Predictions of a model fitted to DFT for possibly hypothetical materials (not first-principles results):

Calculations on a neutral Co vacancy in Co6ZnIn5 (Cmmm, orthorhombic) (Co-rich) with ML-r²SCAN yield an E_f of -0.02 eV.
With ML-r2SCAN+rVV10, we obtain for a neutral Se vacancy in Ba2ZnSe3 (Pnma, orthorhombic) (Se-rich) an E_f of 3.58 eV.